Estimates, from a fitted model

For each compound: ML-estimated energy gap [electron volts]; ML-estimated characteristic Debye temperature [K]; ML-estimated bulk modulus [GPa]; ML-estimated enthalpy of formation [eV/at.]
V2FeTe2O10 (P-1) is 1.81 397 69 -1.79
In8S9 is 0.81 229 46.7 -0.66
Nd3CuSnSe7 is 1.67 223 56 -1.52
SnCu2Cs2S4 is 2.33 204 26.6 -0.87
AsPdSi is 0.85 332 112 -0.38
As6C6CdKP3 is 2.23 184 16.2 0.44
AgAl0.94In0.06Te2 (I-42d) is 2.15 184 43.5 -0.43
PrSeBr is 2.57 194 40.2 -2.23
NdV0.85As0.15O4 is 3.52 403 117 -3.09
Tl0.8Ag0.2GaSe2 (I4/mcm) is 1.75 167 30.0 -0.60
PbTe0.45Se0.175O0.175S0.2 (Fm-3m, No. 225) is 0.49 163 44.4 -0.52
Mg2SrS3 is 4.38 414 64 -1.98
AuH6B4Se5 (P2_1/c, No. 14) is 2.19 175 13.9 -0.12
CuGaS1.65Se0.35 is 2.26 328 88 -0.70
Lu0.3Er0.7AsO4 is 5.57 428 145 -2.69
Be0.07Cd0.93Te is 1.67 163 43.1 -0.49
HgYbCsTe3 is 1.21 116 20.5 -1.07
Rb2As2S6 is 2.38 174 13.4 -0.63
Zr0.95V0.05O2 is 3.85 567 181 -3.74
BaSrGeSe4 is 2.46 191 29.8 -1.53
CuCs2Cl2Br2 is 1.91 122 14.9 -1.58
Al0.75Ga0.25CuTe2 is 1.73 229 53 -0.43
K2BaSn3Se8 is 1.92 158 18.6 -0.97
Sn5As4O20 is 3.93 402 76 -1.71